{"compound": "Pb₅Be₃Yb₂F₂₈", "space_group": "P1̄", "method": "ML-r2SCAN shifted to the HSE06 gap", "α at 589 nm (direct transitions only) [per μm]": 0}
{"compound": "Se₂₀F₂₀O₆", "space_group": "P1̄", "method": "ML-r2SCAN+rVV10 shifted to the HSE06 gap", "α at 589 nm (direct transitions only) [per μm]": 0}
{"compound": "ZrAgCsSe₃", "space_group": "P2", "method": "ML-r2SCAN+rVV10 shifted to the HSE06 gap", "α at 589 nm (direct transitions only) [per μm]": 4}
{"compound": "SnPrF₇", "space_group": "P2₁", "method": "ML-r2SCAN shifted to the HSE06 gap", "α at 589 nm (direct transitions only) [per μm]": 0}